# Approximate values from a learned model for real and hypothetical materials (not simulated directly)

ML-r2SCAN+U gives Ba2CoTeW4O18 (I-42m) a mean field temperature of 6 K.